Rough figures, taken from calculations and perturbed at random

m-HfO2, Lu on Hf's site next to Nb on Hf's site / approximate HSE06 / binding energy (positive if they attract) (Lu_Hf(-1) + Nb_Hf(0) → Lu_Hf–Nb_Hf(-1)): 0.04 eV